Within ML-r2SCAN, Ti₂Zr [Fd3̄m, #227] is found to have an estimated band gap of 0.00 eV.
β-In0.25Ga1.75O3/β-Al1.5Ga0.5O3 on β-In0.25Ga1.75O3(010) was studied in an ML model of a dielectric-dependent hybrid+SOC (remark: this method failed a lab check), where its hole barrier from the first layer into the second equals 0.09 eV.
Within an ML model of the study of a defect (r2SCAN, against HSE06's band edges), interstitial Mg in O₄SnSr₂ [P4₂/ncm, #138] (remark: further charges may be stable) is found to have a defect's formation energy in mid-gap, under the growth that favours it of 1.51 eV.
Tl4Ga2Te9 [C2/c] was studied in ML-r2SCAN+rVV10, where its energy of formation equals -0.27 eV per atom.
Within ML-r2SCAN+rVV10 with HSE06 band edges, monolayer GaTe on Pb(100) (remark: this method failed a lab check) is found to have an electron barrier of 0.49 eV.
Ca2RhSi [I-4] was studied in ML-r2SCAN, where its shear modulus equals 21.8 GPa.
Within ML-r2SCAN, H₇OsRb₃ [P4₂/mnm, #136] is found to have an estimated band gap of 2.48 eV.
P2/c GdTaO4(001) on Fm-3m BaO(100) was studied in ML-r2SCAN+rVV10 with HSE06 band edges (remark: 4f levels left out), where its valence offset (film less substrate) equals -1.94 eV.
Within ML-r2SCAN+rVV10, amorphous Al83Y17 oxide (remark: a learned potential made the glass) is found to have a Young's modulus of 142 GPa.
Within ML-r2SCAN, Ca₆MnN₅ [P6₃/mcm, #193] is found to have a hole mass of 11.2 m_e.
the Cl₂H₂S₂SiZn₂ (1 0 0) surface [I4̄m2, #119] was studied in ML-r2SCAN, where its ionization potential equals 6.92 eV.
AgAs₂Hg₂Sr [P3̄m1, #164] was studied in ML-r2SCAN, where its shear modulus equals 16.4 GPa.
Within ML-r2SCAN+rVV10, monoclinic SrGeO₃(101̄) deposited on cubic InP(100) (remark: this method failed a lab check) is found to have a work of separation of 0.83 J/m².
Within ML-r2SCAN, As₄Li₂Mg₃Sn [I4̄2m, #121] is found to have an energy of formation of -0.67 eV per atom.
YS on an AlGaN₂(101̄0) substrate was studied in ML-r2SCAN with HSE06 band edges (remark: this method failed a lab check), where its electron barrier equals 1.65 eV.
the Si/SiGe (12.5% Ge) heterojunction, coherently strained to (110)-oriented In₀.₂₅Al₀.₁₂₅Ga₀.₆₂₅As was studied in ML-HSE06+SOC (remark: this method failed a lab check), where its electron barrier from the first layer into the second equals 0.07 eV.
Within ML-r2SCAN+rVV10, Ca3ZrHf2As6 [P4/nbm] is found to have an estimated band gap of 0.00 eV.
the Fe₆Ge₆Zr (0 1 0) surface [Immm, #71] was studied in ML-r2SCAN, where its surface energy equals 1.48 J/m².
Within ML-r2SCAN+rVV10, MgSe₂Sr [R3̄m, #166] (remark: without LO-TO splitting) is found to have a top optical phonon of 250 cm⁻¹.
AlMg₂Pt₃ScZn₂ [Cmcm, #63] was studied in ML-r2SCAN, where its plasma frequency equals 4.57 eV.
Within ML-r2SCAN with HSE06 band edges, an Ag vacancy in AgSe₄Sr₂Y [P2/m, #10] (in the growth that favours it most) (remark: further charges may be stable) is found to have a formation energy with Fermi level in mid gap of -0.27 eV.
Within ML-r2SCAN, the Ge₂Mg₉S₈ (101̄4) surface [R3m, #160] is found to have an ionization potential of 4.22 eV.
Within ML-HSE06, the Al₃As₂GaSb₂ (2 0 1̄) surface [C2, #5] (from the bulk band edges) is found to have an ionization potential of 5.24 eV.
An O vacancy in O₆Se₂Zr [P2₁/c, #14] was studied in ML-r2SCAN with HSE06 band edges (remark: further charges may be stable), where its transition level above valence band (+1/0) equals 2.45 eV.